Surrogate-model predictions

{"formula": "theta-Al2O3", "case": "pair made of a strontium atom occupying an aluminum lattice site and a zinc atom occupying an aluminum lattice site", "xc": "ML-estimated DFT-HSE06", "remark": "shallow levels aren't counted", "transition level above valence band (0/-1) [eV]": 1.24}
{"formula": "Ga2O3", "sg": "C2/m", "case": "Sr(i) migration, β-phase, q=+2", "xc": "ML-DFT-r2SCAN", "migration barrier [eV]": 0.86}
{"formula": "HfO2", "sg": "Pca2_1", "case": "migration of the As(O)–v(O) pair, polar orthorhombic, q=+1", "xc": "ML-predicted DFT-r2SCAN", "migration barrier [eV]": 2.04}
{"formula": "4H-SiC", "sg": "P6_3mc", "case": "pair made of a nitrogen atom occupying a carbon lattice site and chlorine in an interstitial position", "xc": "surrogate DFT-HSE06", "binding energy (positive if they attract) (N_C(+1) + Cl_i(+1) → N_C–Cl_i(+2)) [eV]": -0.26}
{"formula": "C", "sg": "Fd-3m", "case": "pair made of a substitutional aluminum dopant and lithium in an interstitial position", "xc": "estimated DFT-HSE06", "binding energy (positive if they attract) (between neutral defects) [eV]": 5.63}
{"formula": "Si2N2O", "sg": "Cmc2_1", "case": "Mg(i) migration, orthorhombic, q=0", "xc": "estimated DFT-r2SCAN", "migration barrier [eV]": 0.74}
{"formula": "diamond cubic Si", "case": "pair made of a substitutional boron dopant and a substitutional sulfur dopant", "xc": "estimated DFT-HSE06", "binding energy (positive if they attract) (Fermi level at the conduction band's bottom) [eV]": 0.26}
{"formula": "zinc-blende GaAs", "sg": "F-43m", "case": "Se on As's site next to interstitial Co", "xc": "ML-predicted DFT-HSE06", "binding energy (positive if they attract) (Fermi level at the valence band's top) [eV]": -0.38}
{"formula": "m-ZrO2", "case": "pair made of a boron atom occupying a zirconium lattice site and a missing oxygen atom", "xc": "ML-estimated DFT-HSE06", "binding energy (positive if they attract) (between neutral defects) [eV]": 4.01}
{"formula": "GaSb", "sg": "F-43m", "case": "Si migration by the vacancy mechanism, zinc-blende, on Ga's site, paired with a vacancy of Ga, charge -2", "xc": "ML-DFT-r2SCAN", "migration barrier [eV]": 1.83}
{"formula": "HfZrO4", "sg": "Pc", "case": "Na on Zr's site next to Na on Zr's site, an ordered alloy", "xc": "ML-estimated DFT-HSE06", "binding energy (positive if they attract) (Na_Zr(0) + Na_Zr(+1) → Na_Zr–Na_Zr(+1)) [eV]": 1.16}
{"formula": "anatase TiO2", "sg": "I4_1/amd", "case": "pair made of a boron atom occupying a titanium lattice site and a carbon atom occupying a titanium lattice site", "xc": "ML-predicted DFT-HSE06", "remark": "shallow levels aren't counted", "transition level above valence band (+2/+1) [eV]": 0.71}
{"formula": "wurtzite AlN", "case": "pair made of a scandium atom occupying an aluminum lattice site and iron in an interstitial position", "xc": "ML-predicted DFT-HSE06", "binding energy (positive if they attract) (Sc_Al(0) + Fe_i(+3) → Sc_Al–Fe_i(+3)) [eV]": 0.19}
{"formula": "low quartz (SiO2)", "case": "pair made of a silver atom occupying a silicon lattice site and an yttrium atom occupying a silicon lattice site", "xc": "surrogate DFT-HSE06", "remark": "shallow levels aren't counted", "transition level above valence band (+1/0) [eV]": 1.11}
{"formula": "ZnTe", "sg": "F-43m", "case": "Ta(i) migration, zinc-blende, q=-1", "xc": "ML-predicted DFT-r2SCAN", "migration barrier [eV]": 1.34}
{"formula": "wurtzite GaN", "sg": "P63mc", "case": "Te on N's site next to interstitial Ga", "xc": "estimated DFT-HSE06", "binding energy (positive if they attract) (between neutral defects) [eV]": 0.09}